ML-r2SCAN predicts that a-ZrO2 with a MoTi overlayer, with 7 O/nm² at the interface (remark: a learned potential made the glass; this method failed a lab check) has a metal gate effective work function of 3.84 eV.

ML-r2SCAN gives a-SiO2 with a CdMo overlayer (remark: a learned potential made the glass; this method failed a lab check) a metal gate effective work function of 3.81 eV.